Surrogate-model predictions

{"compound": "cubic LaMg₂(100)/tetragonal CdZnTe₂(001) [zincblende (100)]", "method": "ML-r2SCAN+rVV10", "remark": "this method failed a lab check: work of separation", "work of separation [J/m²]": 1.8}
{"compound": "tetragonal InBi(001)/hexagonal Ru(0001)", "method": "ML-r2SCAN+rVV10", "work of separation [J/m²]": 2.2}
{"compound": "orthorhombic NiSi(001)/anti-Ruddlesden-Popper Ca₄P₂O(001)", "method": "ML-r2SCAN+rVV10", "remark": "this method failed a lab check: work of separation", "work of separation [J/m²]": 1.4}
{"compound": "P3221 SiO2(10-11) on P-3m1 CaMg2Sb2(0001)", "method": "ML-r2SCAN+rVV10", "work of separation [J/m²]": 1.8}
{"compound": "Cmc21 MoP2(111) on P-421c Pd4Se(110)", "method": "ML-r2SCAN+rVV10", "work of separation [J/m²]": 3.1}
{"compound": "hexagonal Zr(0001)/chalcopyrite AgGaTe₂(103)", "method": "ML-r2SCAN+rVV10", "remark": "this method failed a lab check: work of separation", "work of separation [J/m²]": 2.3}
{"compound": "cubic C(100)/cubic MgAl₂O₄(100)", "method": "ML-r2SCAN+rVV10", "work of separation [J/m²]": 2.4}
{"compound": "Pd(001) in contact with fluorite-structured ThO₂(111)", "method": "ML-r2SCAN+rVV10", "remark": "this method failed a lab check: a work of adhesion's change between two substrates", "work of separation [J/m²]": 1.4}
{"compound": "cubic YSe(100)/hexagonal CaIn₂P₂(0001)", "method": "ML-r2SCAN+rVV10", "remark": "this method failed a lab check: work of separation", "work of separation [J/m²]": 1.3}
{"compound": "orthorhombic TiSi(001)/bcc Cs(110)", "method": "ML-r2SCAN+rVV10", "work of separation [J/m²]": 0.8}
{"compound": "TiSi₂(021) (Cmcm)/tetragonal HfO₂(100)", "method": "ML-r2SCAN+rVV10", "remark": "this method failed a lab check: work of separation", "work of separation [J/m²]": 1}
{"compound": "cubic Ni₃Ge(111)/trigonal Ta₂C(0001)", "method": "ML-r2SCAN+rVV10", "work of separation [J/m²]": 5}
{"compound": "Sc(0001) in contact with VSi-ended A15-structured V₃Si(001)", "method": "ML-r2SCAN+rVV10", "remark": "this method has passed no lab check, and failed one on pairs that react", "work of separation [J/m²]": 3.8}
{"compound": "Pm-3m NbIr3(110) on Pnma CaZrO3(100)", "method": "ML-r2SCAN+rVV10", "remark": "this method failed a lab check: work of separation", "work of separation [J/m²]": 2.7}
{"compound": "hexagonal Hf(101̄0)/orthorhombic V₃B₄(001)", "method": "ML-r2SCAN+rVV10", "work of separation [J/m²]": 4.6}
{"compound": "bcc K(100)/trigonal MgI₂(0001)", "method": "ML-r2SCAN+rVV10", "remark": "this method failed a lab check: work of separation", "work of separation [J/m²]": 0.2}
{"compound": "orthorhombic YGe₃(010)/cubic VH₂(111)", "method": "ML-r2SCAN+rVV10", "work of separation [J/m²]": 2}
{"compound": "Cmc21 MoP2(010) on I4/m Zr5Te4(110)", "method": "ML-r2SCAN+rVV10", "work of separation [J/m²]": 1.2}
{"compound": "tetragonal NiSi₃P₄(102)/monoclinic Lu₂WO₆(001)", "method": "ML-r2SCAN+rVV10", "work of separation [J/m²]": 1.8}
{"compound": "rhombohedral TlBiTe₂(101̄4)/cubic GaSb(110)", "method": "ML-r2SCAN+rVV10", "work of separation [J/m²]": 0.6}
{"compound": "cubic Ir(111)/tetragonal W₅Si₃(110)", "method": "ML-r2SCAN+rVV10", "work of separation [J/m²]": 5.8}
{"compound": "Pnma Nb2C(100) on P-421m BaS3(001)", "method": "ML-r2SCAN+rVV10", "remark": "this method failed a lab check: work of separation", "work of separation [J/m²]": 3.5}
{"compound": "P-3m1 SrMg2Bi2(10-11) on Cmce BaSiN2(010)", "method": "ML-r2SCAN+rVV10", "work of separation [J/m²]": 0.6}
{"compound": "orthorhombic V₃B₄(110)/tetragonal ThOSe(001)", "method": "ML-r2SCAN+rVV10", "remark": "this method failed a lab check: work of separation", "work of separation [J/m²]": 1.1}
{"compound": "B20 PdGa(100)/cubic Ge(111)", "method": "ML-r2SCAN+rVV10", "remark": "this method failed a lab check: work of separation", "work of separation [J/m²]": 1.9}
{"compound": "fcc Th(100)/hexagonal Ti₅Si₃(101̄0)", "method": "ML-r2SCAN+rVV10", "work of separation [J/m²]": 2.8}
{"compound": "δ-NbN(100)/cubic ZnSe(100)", "method": "ML-r2SCAN+rVV10", "remark": "this method failed a lab check: work of separation", "work of separation [J/m²]": 0.9}
{"compound": "P-31m Ta2N(10-10) on Pm-3n Nb3Pt(110)", "method": "ML-r2SCAN+rVV10", "work of separation [J/m²]": 4.5}
{"compound": "trigonal SiO₂(101̄0)/tetragonal Li₂CN₂(101)", "method": "ML-r2SCAN+rVV10", "work of separation [J/m²]": 1.9}
{"compound": "cubic Ti₂C(100)/tetragonal Ba₂SnO₄(001)", "method": "ML-r2SCAN+rVV10", "remark": "this method failed a lab check: work of separation", "work of separation [J/m²]": 1.4}
{"compound": "tetragonal NbP(101)/orthorhombic NiSi(001)", "method": "ML-r2SCAN+rVV10", "work of separation [J/m²]": 3}
{"compound": "cubic ScPt₃(111)/antifluorite Li₂O(111)", "method": "ML-r2SCAN+rVV10", "remark": "this method failed a lab check: work of separation", "work of separation [J/m²]": 1.2}